Surrogate-model predictions

* film of CuAu(101) on TiO2(100) (P4_2/mnm): surrogate r2SCAN+rVV10 (remark: this method failed a lab check: work of separation) work of separation 1.09 J/m²
* film of Ni(111) on SnF4(001): surrogate r2SCAN+rVV10 (remark: this method failed a lab check: work of separation) work of separation 0.54 J/m²
* film of Ba3SiO5(112) on CuAlS2(110): surrogate r2SCAN+rVV10 work of separation 1.04 J/m²
* Cd(0001) on La-ended La2SiO5(010) (X1 oxyorthosilicate structure): surrogate r2SCAN+rVV10 (remark: this method failed a lab check: a work of adhesion's change between two substrates) work of separation 0.59 J/m²